A fitted model's guesses for materials that may not exist.

[ML-DFT (r2SCAN)] Y3Ag8Sn3 [Pmc21, no. 26]: lowest plasma frequency = 2.22 eV
[ML-DFT (r2SCAN)] V6RuRh [Cmmm]: lowest plasma frequency = 4.22 eV
[ML-DFT (r2SCAN)] TiHfGe [P-6m2, no. 187]: lowest plasma frequency = 1.75 eV
[ML-DFT (r2SCAN)] WNi3Cu2 [P-3m1]: lowest plasma frequency = 3.13 eV
[ML-DFT (r2SCAN)] AlAu3Ba4 [Pmm2, no. 25]: lowest plasma frequency = 1.76 eV
[ML-DFT (r2SCAN)] GaZn3Cu6 [P-3, no. 147]: lowest plasma frequency = 7.53 eV
[ML-DFT (r2SCAN)] SnGaCo6 [P-6m2, no. 187]: lowest plasma frequency = 4.64 eV
[ML-DFT (r2SCAN)] Al2Ga2In [C2/m, no. 12]: lowest plasma frequency = 5.37 eV